Estimated by a model fitted to DFT

Crystal & Functional & Remark & Work of separation [J/m²] \\
\hline
rhombohedral CsICl$_2$(11$\bar{2}$0) on trigonal Ge$_2$As$_2$Te$_5$(0001) & ML-predicted r2SCAN+rVV10 & - & 0.23 \\
cubic HfC(100) on body-centered tetragonal In(101) & ML-predicted r2SCAN+rVV10 & - & 1.49 \\
orthorhombic Ta$_5$B$_6$(010) on cubic MgSe$_2$(110) & ML-predicted r2SCAN+rVV10 & this method failed a lab check: work of separation & 1.63 \\
L12 VRh$_3$(110) on B2 TiTc(111) & ML-predicted r2SCAN+rVV10 & - & 5.59 \\
Im-3m W(110) on Pa-3 PdSb2(110) & ML-predicted r2SCAN+rVV10 & - & 3.48 \\
cubic DyH$_2$(111) on tetragonal CsN$_3$(112) & ML-predicted r2SCAN+rVV10 & this method failed a lab check: work of separation & 0.56 \\
Pnma PdSi(011) on Fd-3m C(111) & ML-predicted r2SCAN+rVV10 & this method failed a lab check: work of separation & 3.7 \\
hexagonal TaB$_2$(10$\bar{1}$2) on rhombohedral CuRhO$_2$(01$\bar{1}$2) & ML-predicted r2SCAN+rVV10 & this method failed a lab check: work of separation & 3.33 \\
cubic PtAl(111) on trigonal Zr$_5$Te$_6$(10$\bar{1}$0) & ML-predicted r2SCAN+rVV10 & - & 2.22 \\
trigonal TiSe$_2$(0001) on trigonal MgBr$_2$(0001) & ML-predicted r2SCAN+rVV10 & this method failed a lab check: work of separation & 0.23 \\
orthorhombic Ag$_2$BaSnS$_4$(100) on rhombohedral KYS$_2$(0001) & ML-predicted r2SCAN+rVV10 & - & 0.24 \\
F-43m AlSb(110) on Fm-3m CaF2(110) & ML-predicted r2SCAN+rVV10 & - & 0.52 \\
Pm-3m ZrRh3(111) on P63/mmc Ti3Al(0001) & ML-predicted r2SCAN+rVV10 & - & 5.4 \\
cubic TiIr$_3$(100) on β-CdUO$_4$(010) & ML-predicted r2SCAN+rVV10 & this method failed a lab check: work of separation & 2.33 \\
MAX-phase Zr$_2$InN(0001) on hexagonal WC(10$\bar{1}$0) & ML-predicted r2SCAN+rVV10 & - & 5.56 \\
cubic TaC(100) on tetragonal HgCdTe$_2$(001) [zincblende (100)] & ML-predicted r2SCAN+rVV10 & this method failed a lab check: work of separation & 0.79 \\
Fm-3m Al(111) on P-3m1 Rb2PtC2(10-10) & ML-predicted r2SCAN+rVV10 & this method failed a lab check: work of separation & 0.38 \\
Al3Sc(111) on LaPO4(001) (monazite structure) & ML-predicted r2SCAN+rVV10 & this method failed a lab check: a work of adhesion's change between two substrates & 0.83 \\
Fm-3m LaMg3(110) on I4/mmm Sr2ZnN2(001) & ML-predicted r2SCAN+rVV10 & this method failed a lab check: work of separation & 1.03 \\
ferroelectric orthorhombic HfO$_2$(100) on tetragonal Ca$_4$As$_2$O(001) & ML-predicted r2SCAN+rVV10 & - & 0.93 \\
P42/mnm TaO2(100) on P-62m Pt2Ge(10-11) & ML-predicted r2SCAN+rVV10 & - & 1.37 \\
I4/mmm TiAl3(101) on C2/m Pt3Si(110) & ML-predicted r2SCAN+rVV10 & - & 4.1 \\
tetragonal BaNb$_4$O$_6$(001) on cubic NiAl(110) & ML-predicted r2SCAN+rVV10 & - & 1.5 \\
hexagonal Mg(10$\bar{1}$0) on β′-TaRu(101) & ML-predicted r2SCAN+rVV10 & - & 2.81 \\